compound & space group & theory & E_f [eV/atom] \\
\hline
C₂₂H₁₄O & P-1, #2 & ML-r2SCAN+rVV10 & 0.02 \\
VWZr & Imma, #74 & ML-DFT (r2SCAN) & -0.05 \\
Sc2GeTe4 & Cc & ML-r2SCAN+rVV10 & -0.99 \\
O₁₅Sb₂Ta₄ & Pm, #6 & ML-DFT (r2SCAN) & -2.52 \\
CuPt2Ge3Te3 & Pca21 & ML-DFT (r2SCAN) & -0.31 \\
Ba₃Ni₂O₈Ra₃ & P-1, #2 & ML-DFT (r2SCAN) & -2.29 \\
Ca3Ru4In12 & P63/mmc & ML-DFT (r2SCAN) & -0.28 \\
Sc₂Se₂Te & Immm, #71 & ML-DFT (r2SCAN) & -1.78 \\